- LaOs2 deposited on O-terminated diamond(001): ML-r²SCAN with HSE06 band edges (remark: this method failed a lab check) electron barrier 3.70 eV
- Pt3NiEr3Ge2 [#189]: ML-r²SCAN (remark: without LO-TO splitting) highest zone-center phonon 220 cm⁻¹
- Ti4Zn2N3 [#164]: ML-r²SCAN plasma frequency 3.21 eV
- Ru4Re3Mo [#187]: ML-r²SCAN bulk modulus 346 GPa
- scandium vanadate [#141], Cl on the O site: ML-r²SCAN with HSE06 band edges (remark: further charges may be stable) transition level above valence band (+1/0) 3.08 eV
- BaSbAs2O8 [#147]: ML-r²SCAN electron effective mass 1.38 electron masses
- Sc3TiN4 [Cmmm]: ML-r²SCAN formation energy -2.13 eV per atom
- Np2OCl8 [Immm]: ML-HSE06 predicted band gap 2.43 eV
- SiO2/HfO2 (amorphous, oxide dipole layer with Zr/Dy = 75/25): ML-r²SCAN (remark: a learned potential made the glass; this method failed a lab check; the HfO2 is largely crystalline) threshold shift -0.156 V
- ytterbium oxychloride [#166]: ML-r²SCAN+rVV10 (remark: without LO-TO splitting) highest zone-center phonon 489 cm⁻¹
- Mg6GeSe8 [#225]: ML-HSE06 predicted band gap 0.83 eV
- RhCo2Re [#63]: ML-r²SCAN shear modulus 128 GPa
- Sr3HfZr2O9 [P-3m1]: ML-r²SCAN hole mass 2.01 m_e
- Mn2Te2O7 [#12], Mn vacancy (V_{Mn}) diffusion, ion charge: 2, path: the easiest: ML-HSE06 on a learned potential's paths migration barrier 1.10 eV
- a-Nd0.7Dy0.3O1.5/monolayer MoS2 insulator-semiconductor interface: ML-r²SCAN with hybrid band edges (remark: a learned potential made the glass; this method failed a lab check; 4f levels left out) electron barrier 3.44 eV
- ZrNi2Si2 deposited on ZnSe(001): ML-r²SCAN interface energy 0.82 J/m²